Predictions of a model fitted to DFT:

With ML-DFT (r2SCAN), we obtain for Ca2Si2Ge in C2/m an optical reflectivity R at 633 nm of 42 %.
With ML-DFT (r2SCAN), we obtain for Mn5Sn4 in Immm an optical reflectivity R at 633 nm of 57 %.
Calculations on Ho5Tl3 in P6_3/mcm with ML-DFT (r2SCAN) yield an optical reflectivity R at 633 nm of 52 %.
Calculations on CoRh2Ga3 in P4/mmm with ML-DFT (r2SCAN) yield an optical reflectivity R at 633 nm of 48 %.
Calculations on Ca2MgGa3Sc4 in P-4m2 with ML-DFT (r2SCAN) yield an optical reflectivity R at 633 nm of 55 %.
Calculations on Hf3ZrV2 in Fmm2 with ML-DFT (r2SCAN) yield an optical reflectivity R at 633 nm of 56 %.
Calculations on W2Te in C2/m with ML-DFT (r2SCAN) yield an optical reflectivity R at 633 nm of 48 %.
Calculations on La3MnZn8 in R3m with ML-DFT (r2SCAN) yield an optical reflectivity R at 633 nm of 66 %.
Calculations on HoCuAl in P6_3/mmc with ML-DFT (r2SCAN) yield an optical reflectivity R at 633 nm of 63 %.
Calculations on Am2Pt2O7 in Fd-3m with ML-DFT (r2SCAN) yield an optical reflectivity R at 633 nm of 19 %.
Calculations on Nb2Ru6B in Fm-3m with ML-DFT (r2SCAN) yield an optical reflectivity R at 633 nm of 58 %.
Calculations on Sc2N in P-3m1 with ML-DFT (r2SCAN) yield an optical reflectivity R at 633 nm of 40 %.
Calculations on CoGaTa in Pnma with ML-DFT (r2SCAN) yield an optical reflectivity R at 633 nm of 53 %.
With ML-DFT (r2SCAN), we obtain for Y6CoRh in Immm an optical reflectivity R at 633 nm of 52 %.
Calculations on Mg13In3Ga3Pt6 in Cmcm with ML-DFT (r2SCAN) yield an optical reflectivity R at 633 nm of 69 %.
With ML-DFT (r2SCAN), we obtain for Sr4Co2Si2Pd3 in Cm an optical reflectivity R at 633 nm of 49 %.
Calculations on Co7Ge8 in P2/m with ML-DFT (r2SCAN) yield an optical reflectivity R at 633 nm of 49 %.
With ML-DFT (r2SCAN), we obtain for Ti4Mn3Si2N9 in P2/m an optical reflectivity R at 633 nm of 38 %.
With ML-DFT (r2SCAN), we obtain for SrCu4In4 in C2/m an optical reflectivity R at 633 nm of 68 %.
Calculations on Sc2TlSe in Cmcm with ML-DFT (r2SCAN) yield an optical reflectivity R at 633 nm of 48 %.
Calculations on Zn2Pt5B in I4mm with ML-DFT (r2SCAN) yield an optical reflectivity R at 633 nm of 62 %.
Calculations on Y3Ni4P4 in Immm with ML-DFT (r2SCAN) yield an optical reflectivity R at 633 nm of 45 %.
Calculations on Ca12Sc24ReBi2O18 in P-4m2 with ML-DFT (r2SCAN) yield an optical reflectivity R at 633 nm of 40 %.
Calculations on ZrAu in Pm-3m with ML-DFT (r2SCAN) yield an optical reflectivity R at 633 nm of 58 %.